Estimates, from a fitted model

# ML-estimated bandgap [electron-volts]; ML-estimated Young's modulus [GPa]; ML-estimated melting point T_m [K]; ML-estimated microhardness [gigapascals]; ML-estimated Debye temperature [K]
Na2Zn1.99Pt0.01S3 | 3.35 52 1228 1.6 301
BAsWSe6 | 1.36 27 800 1.9 156
KPBr2F2 | 4.23 13 395 0.70 143
InGa0.97Al0.03CuS3.5 | 1.97 70 1277 3.4 287
AlLiSrCl6 | 7.48 28 783 0.9 242
In2SrP4O14 | 4.35 100 1500 6.0 445
Cd3NO4Br | 3.28 46 1013 1.4 216
Hf2CN4 | 3.29 90 1979 10 290
Zn0.8Mg0.2Cu2O3 | 1.33 110 1425 5.0 384
Mg2In6Si9Ge2N22 | 3.49 230 1868 14 598
YOI (P4/nmm, #129) | 4.66 56 1689 3.1 224
GaAl0.3In0.7Se3 | 2.32 50 1168 3.1 220
As11Re3Zn6 | 0.77 120 1222 5.4 286
Ba2CdS7Si2 | 3.70 48 1393 2.5 251
Lu3Si2ClO8 | 6.58 160 2157 8 422
MgLi2Ge | 0.88 80 1178 3.2 463
LaTm3S5.8O0.2 | 2.31 90 1840 3.5 278
Ag0.25Cs0.75Zn2AlS4 | 3.55 54 1363 2.7 266
GdSO | 2.52 120 1878 5.7 334
V0.98Zn0.02O2 | 0.64 180 1676 10 583
ScCdPTe | 1.17 62 1430 3.0 221
Ni0.9Cu0.1MoO4 | 2.04 120 1494 6.2 416
K2Te0.94O0.06I6 | 1.38 15 737 0.67 111
Si0.96C0.04O2 | 8.58 90 1401 10 580